Formula  Space group  Functional  Resistivity ρ at 300 K [micro-ohm cm]
Sr3In2S2  Pmc21  ML-r2SCAN meta-GGA  70
PrCuCd  P-62m, no. 189  ML-r2SCAN meta-GGA  53
Ti4MoC4  I4/m, no. 87  ML-GGA-PBEsol  26.5
Y6HoZn4Ge11Au  Cmmm, no. 65  ML-r2SCAN meta-GGA  44.5